{"formula": "Cu5AgRh4", "sg": "P4/mmm", "xc": "ML-r2SCAN", "transverse sound speed [km/s]": 2.39}
{"formula": "Pt15PdFe4", "sg": "P4/mmm", "xc": "ML-r2SCAN", "transverse sound speed [km/s]": 2.18}
{"formula": "TaSe3", "sg": "P2_1/m", "xc": "ML-r²SCAN+rVV10", "transverse sound speed [km/s]": 1.88}
{"formula": "Cu6LaBa", "sg": "Pmm2", "xc": "ML-r2SCAN", "transverse sound speed [km/s]": 1.61}
{"formula": "NiCu6Sb2", "sg": "P-62m", "xc": "ML-r2SCAN", "transverse sound speed [km/s]": 1.67}
{"formula": "Co4FeRe3", "sg": "Amm2", "xc": "ML-r2SCAN", "transverse sound speed [km/s]": 3.03}
{"formula": "Ba2O5S", "sg": "I4/mcm", "xc": "ML-r2SCAN", "transverse sound speed [km/s]": 2.29}
{"formula": "Ag5PtY6", "sg": "Cmmm", "xc": "ML-r2SCAN", "transverse sound speed [km/s]": 2.01}
{"formula": "Sn3Pb5La2", "sg": "Cmmm", "xc": "ML-r2SCAN", "transverse sound speed [km/s]": 1.27}
{"formula": "OsCuRh2", "sg": "Pmmm", "xc": "ML-r2SCAN", "transverse sound speed [km/s]": 3.06}
{"formula": "Rh4YN5", "sg": "R-3m", "xc": "ML-r2SCAN", "transverse sound speed [km/s]": 3.57}
{"formula": "Sn5Sc3", "sg": "Fddd", "xc": "ML-r2SCAN", "transverse sound speed [km/s]": 2.25}
{"formula": "LaCaC4", "sg": "C2/m", "xc": "ML-r2SCAN", "transverse sound speed [km/s]": 3.17}
{"formula": "IrAu", "sg": "Pmma", "xc": "ML-r2SCAN", "transverse sound speed [km/s]": 1.64}
{"formula": "Al12Pd7", "sg": "P3m1", "xc": "ML-r2SCAN", "transverse sound speed [km/s]": 3.14}
{"formula": "TaMgB4", "sg": "P6/mmm", "xc": "ML-r2SCAN", "transverse sound speed [km/s]": 5.03}
{"formula": "Ca3Ce2Si3Ir3Au2", "sg": "P21/m", "xc": "ML-r2SCAN", "transverse sound speed [km/s]": 2.06}
{"formula": "Sr3CaSnSe5", "sg": "P21/c", "xc": "ML-r2SCAN", "transverse sound speed [km/s]": 2.51}
{"formula": "Os2AgBa", "sg": "Cmcm", "xc": "ML-r2SCAN", "transverse sound speed [km/s]": 1.64}
{"formula": "Mn2PrBaO5", "sg": "P4/mmm", "xc": "ML-r²SCAN+U", "transverse sound speed [km/s]": 3.40}
{"formula": "ZrAgIn2", "sg": "Cmcm", "xc": "ML-r2SCAN", "transverse sound speed [km/s]": 2.15}
{"formula": "Tc3CO", "sg": "P-3m1", "xc": "ML-r2SCAN", "transverse sound speed [km/s]": 3.93}
{"formula": "B2Se2S", "sg": "P2_1/c", "xc": "ML-r²SCAN+rVV10", "transverse sound speed [km/s]": 2.09}
{"formula": "SrCaZn2Bi4", "sg": "I4mm", "xc": "ML-r²SCAN+rVV10", "transverse sound speed [km/s]": 1.66}